compound & space group & system & method & result \\
\hline
Sc12Co6Al & Im-3 & - & ML-r2SCAN & average linear thermal expansion coefficient at 300 K 11.1 10⁻⁶/K \\
Ni (111)/ZrSe$_2$ monolayer junction & - & - & ML-r2SCAN+rVV10 & work per unit area to rigidly separate the interface 1.33 J m-2 \\
orthorhombic Mg$_3$RhSb & Cmcm & (131) facet & ML-PBEsol & surface energy 0.89 J m-2 \\
CsLiOsH6 & P4/mmm & - & ML-r2SCAN & modulus of rigidity (G) 12.2 GPa \\